Estimates for ideal, clean interfaces

With surrogate r²SCAN+rVV10, we obtain for rhombohedral NaHoS2(10-14) on top of tetragonal PrOCl(001) a work of separation of 0.76 J/m².
Calculations on cubic RbAu(110) on top of cubic Ar(110) with surrogate r²SCAN+rVV10 yield a work of separation of 0.13 J/m².
With surrogate r²SCAN+rVV10, we obtain for I4/mmm K2UO4(001) on Fdd2 Ba3P4(110) a work of separation of 0.41 J/m².
Calculations on P63/mmc Lu(10-11) on Cmcm BaPd(010) with surrogate r²SCAN+rVV10 yield a work of separation of 1.67 J/m².
With surrogate r²SCAN+rVV10, we obtain for cubic MgAu(100) on top of ZrSi2-type HfGe2(021) a work of separation of 1.9 J/m².
Calculations on monoclinic Cu2SiSe3(010) on top of fluorite ThO2(110) with surrogate r²SCAN+rVV10 yield a work of separation of 1.51 J/m².
Calculations on P6/mmm TaB2(0001) on Fm-3m Pd(110) with surrogate r²SCAN+rVV10 yield a work of separation of 5.35 J/m².
Calculations on cementite-type Cr3C(001) on top of cubic Cs2GeF6(111) with surrogate r²SCAN+rVV10 (remark: this method failed a lab check: work of separation) yield a work of separation of 0.62 J/m².
Calculations on Zn(0001) on top of CuAl2-type Mo2B(101) with surrogate r²SCAN+rVV10 (remark: this method has passed no lab check, and failed one on pairs that react) yield a work of separation of 3.14 J/m².
With surrogate r²SCAN+rVV10, we obtain for Fm-3m Au(110) on Pm-3m MgAg(110) a work of separation of 2.61 J/m².
Calculations on Pmc21 InGaN2(010) [wurtzite (10-10)] on Pna21 ZnGeN2(010) with surrogate r²SCAN+rVV10 yield a work of separation of 2.04 J/m².
Calculations on cubic Ir(110) on top of cubic CuCl(110) with surrogate r²SCAN+rVV10 (remark: this method failed a lab check: work of separation) yield a work of separation of 2.03 J/m².